According to ML-r2SCAN with HSE06 band edges, a N atom occupying a Te lattice site in orthorhombic SrGa₂Te₄ in Fddd, orthorhombic (remark: further charges may be stable) has an acceptor level (0/1−) above Ev of 0.2 eV. According to ML-r²SCAN, monoclinic Al₅Zn₃BS₁₂ in P2/m, monoclinic has an effective mass of electrons of 0.6 m0. According to ML-r²SCAN, cubic PtGaS in P2₁3, cubic has a bulk resistivity at room temperature of 81 micro-ohm cm. At the ML-r2SCAN+rVV10 level, the (0001) surface of AgCu3S3 in P63/mcm shows an E_surf of 0.5 J/m^2. According to ML-r2SCAN+rVV10, glassy germanium-antimony-selenium (25 at.% Ge, 25 at.% Sb and 50 at.% Se) (remark: a learned potential made the glass) has a mass density (ρ) of 5.0 g/cm³. At the ML-HSE06 on a learned potential's paths level, Te migration by the vacancy mechanism in GeSb4Te7 in P-3m1 (charge: -2, path: the easiest) shows a migration energy of 1.0 eV. At the ML-r2SCAN+rVV10 level, TiO₂(100) (P4₂/mnm) on a RbYS₂(0001) substrate, lattice match 2 (remark: this method failed a lab check) shows a separation work of 0.4 J/m^2. According to ML-r2SCAN and r2SCAN+rVV10, tetragonal K₄NpS₅ in I4/m, tetragonal has a clamped-ion dielectric permittivity ε(∞) of 4.9. At the ML-r2SCAN+rVV10, quasi-harmonic to first order level, tetragonal Cu₂CdGeO₄ in I4̄2m, tetragonal shows a r2SCAN-calculated average linear thermal expansivity at T = 300 K of 7 ×10⁻⁶ K⁻¹. At the ML-G0W0 with spin-orbit coupling level, monoclinic HgWO₄ in C2/c, monoclinic shows a predicted band gap of 4.1 eV. According to ML-r2SCAN+rVV10 with HSE06 band edges, a Fe atom occupying a Cd lattice site in tetragonal ordered Mg₀.₅Cd₀.₅Se in P4̄m2, tetragonal (remark: further charges may be stable) has an acceptor level (0/1−) above Ev of 2.8 eV. At the ML-r²SCAN level, Sr13Sc2Si4N16 in P63/m shows a predicted band gap of 1.5 eV.